# Predictions of a model fitted to DFT for real and hypothetical materials (not calculations)

- wadeite-type Rb2HfSi3O9, (10-10) facet: ML-r²SCAN occupied surface-state level above the bulk VBM 0.8 eV
- MgCaO2 in #26, (0 1 0) facet: ML-r²SCAN occupied surface-state level above the bulk VBM 0.35 eV
- C12H8Zn2N4 in C2/c, (100) surface: ML-r2SCAN+rVV10 occupied surface-state level above the bulk VBM 0.32 eV
- Li2RuTaO6 in #92, (0 0 1) facet: ML-r²SCAN occupied surface-state level above the bulk VBM 0.38 eV
- CdP2O6 in #14, (0 1 1) facet: ML-r²SCAN occupied surface-state level above the bulk VBM 1.3 eV
- NdGaO3 in #148, (01-12) facet: ML-r²SCAN occupied surface-state level above the bulk VBM 0.28 eV
- Sr3YCrO6 in #167, (11-20) facet: ML-r2SCAN+U occupied surface-state level above the bulk VBM 0.17 eV
- SmMoO4Br in P21/c, (10-2) surface: ML-r²SCAN occupied surface-state level above the bulk VBM 0.19 eV
- AgBiNi2F8 in #97, (3 2 1) facet: ML-r²SCAN occupied surface-state level above the bulk VBM 0.23 eV
- RuSeO in P213, (110) surface: ML-r²SCAN occupied surface-state level above the bulk VBM 0.21 eV
- NaInSi2O6 in C2/c, (110) surface: ML-r²SCAN occupied surface-state level above the bulk VBM 0.51 eV
- Zn2GeO4 in #91, (0 0 1) facet: ML-r²SCAN occupied surface-state level above the bulk VBM 0.32 eV
- AgC2N3 in #62, (0 1 0) facet: ML-r2SCAN+rVV10 occupied surface-state level above the bulk VBM 0.17 eV
- AlFeN2 in #152, (0001) facet: ML-r²SCAN occupied surface-state level above the bulk VBM 0.39 eV
- Na2OsO3 in C2/c, (51-1) surface: ML-r²SCAN occupied surface-state level above the bulk VBM 0.21 eV
- SrCaO3 in #186, (11-20) facet: ML-r2SCAN+U occupied surface-state level above the bulk VBM 0.30 eV
- Na3V3O6(GaO3)2 in P-62m, (10-10) surface: ML-r²SCAN occupied surface-state level above the bulk VBM 0.9 eV
- SrAgGe2O6 in #15, (0 1 0) facet: ML-r²SCAN occupied surface-state level above the bulk VBM 0.14 eV
- AsSbO5 in #15, (1 1 0) facet: ML-r²SCAN occupied surface-state level above the bulk VBM 1.0 eV
- Zr2CoIrSb2 in #6, (2 0 1) facet: ML-r²SCAN occupied surface-state level above the bulk VBM 0.24 eV
- CaSb2O6 in Pban, (100) surface: ML-r²SCAN occupied surface-state level above the bulk VBM 0.54 eV
- LiAlSeS in #25, (0 0 1) facet: ML-r2SCAN+rVV10 occupied surface-state level above the bulk VBM 0.31 eV
- Ba5TePo4 in Immm, (001) surface: ML-r2SCAN+rVV10 occupied surface-state level above the bulk VBM 0.23 eV
- CsBaAsS4 in #62, (1 0 1) facet: ML-r2SCAN+rVV10 occupied surface-state level above the bulk VBM 0.41 eV
- MgZnGe2F12 in #148, (0001) facet: ML-r²SCAN occupied surface-state level above the bulk VBM 0.7 eV
- Ba2RhF7 in #14, (0 0 1) facet: ML-r²SCAN occupied surface-state level above the bulk VBM 0.24 eV
- Cs2PdF4 in #62, (1 0 0) facet: ML-r²SCAN occupied surface-state level above the bulk VBM 0.15 eV
- MgZrN2 in #194, (0001) facet: ML-r²SCAN occupied surface-state level above the bulk VBM 0.14 eV
- K2S5 in #19, (0 1 0) facet: ML-r2SCAN+rVV10 occupied surface-state level above the bulk VBM 0.28 eV
- La3Cu3Sb4 in #220, (1 0 0) facet: ML-r²SCAN occupied surface-state level above the bulk VBM 0.20 eV
- SrRu2O4 in P21/m, (001) surface: ML-r²SCAN occupied surface-state level above the bulk VBM 0.15 eV
- Ba2PtO3 in #154, (10-10) facet: ML-r²SCAN occupied surface-state level above the bulk VBM 0.17 eV